A fitted model's guesses for known or invented materials (not calculations).

ML-r²SCAN+U gives Nb4 Ni1 O12 V2 (space group P-1, no. 2) an estimated change in band gap per unit volumetric strain of 1.66 eV.

ML-r²SCAN+rVV10 gives Mn8Tl6Sb4O21 (space group Pnnm) an estimated change in band gap per unit volumetric strain of 3.30 eV.

ML-r²SCAN+rVV10 predicts that Li3 Se2 Te2 V1 (space group Cmm2, no. 35) has an estimated change in band gap per unit volumetric strain of 0.52 eV.

ML-r²SCAN+rVV10 gives Ac1 Sc1 Se3 (space group P2_1/m, no. 11) an estimated change in band gap per unit volumetric strain of 3.04 eV.

ML-r²SCAN+rVV10 predicts that Cs1 Na2 Sb1 (space group Fm-3m, no. 225) has an estimated change in band gap per unit volumetric strain of -4.07 eV.

ML-r2SCAN meta-GGA gives Ca2 O7 V2 (space group P-1, no. 2) an estimated change in band gap per unit volumetric strain of -0.68 eV.

ML-r²SCAN+rVV10 predicts that Ca3 S2 Te1 (space group Immm, no. 71) has an estimated change in band gap per unit volumetric strain of 2.86 eV.

ML-r2SCAN meta-GGA predicts that B1 K1 Na2 O3 (space group Pmmn, no. 59) has an estimated change in band gap per unit volumetric strain of -5.19 eV.

ML-r2SCAN meta-GGA gives Mn1 Sb2 Te4 (space group I4/mcm, no. 140) an estimated change in band gap per unit volumetric strain of 2.12 eV.

ML-r²SCAN+U predicts that Ge1 Ni1 O4 (space group P2_1/c, no. 14) has an estimated change in band gap per unit volumetric strain of -2.20 eV.

ML-r2SCAN meta-GGA gives RhS2O6 (space group C2/m) an estimated change in band gap per unit volumetric strain of 0.31 eV.

ML-r2SCAN meta-GGA predicts that Ca1 O5 Sr2 Zr1 (space group Immm, no. 71) has an estimated change in band gap per unit volumetric strain of -0.67 eV.

ML-r2SCAN meta-GGA gives Bi3 O16 V4 Y1 (space group R-3c, no. 167) an estimated change in band gap per unit volumetric strain of 1.65 eV.

ML-r²SCAN+U gives F7 Si1 V1 (space group Immm, no. 71) an estimated change in band gap per unit volumetric strain of 0.01 eV.

ML-r2SCAN meta-GGA gives Tl3In(BO3)2 (space group P21/c) an estimated change in band gap per unit volumetric strain of 1.60 eV.

ML-r²SCAN+rVV10 predicts that C12H8CuN5O2 (space group P-1, no. 2) has an estimated change in band gap per unit volumetric strain of 0.73 eV.

ML-r2SCAN meta-GGA gives ReP2O7 (space group Pmn21) an estimated change in band gap per unit volumetric strain of -0.91 eV.

ML-r²SCAN+U gives F6 Mg1 Sn1 (space group R-3, no. 148) an estimated change in band gap per unit volumetric strain of -1.26 eV.

ML-r2SCAN meta-GGA gives Cu2ScZnO4 (space group P-3m1) an estimated change in band gap per unit volumetric strain of -3.00 eV.

ML-r²SCAN+rVV10 gives Na1 Sc1 Se1 Te1 (space group P2_1, no. 4) an estimated change in band gap per unit volumetric strain of 1.95 eV.

ML-r2SCAN meta-GGA predicts that Lu2W3O12 (space group Ia-3d) has an estimated change in band gap per unit volumetric strain of -1.05 eV.

ML-r2SCAN meta-GGA gives Ca2 La1 O6 Sb1 (space group P2_1/c, no. 14) an estimated change in band gap per unit volumetric strain of -4.61 eV.

ML-r²SCAN+rVV10 predicts that As1 Bi1 F1 H4 N1 O4 (space group P2_1/m, no. 11) has an estimated change in band gap per unit volumetric strain of 0.96 eV.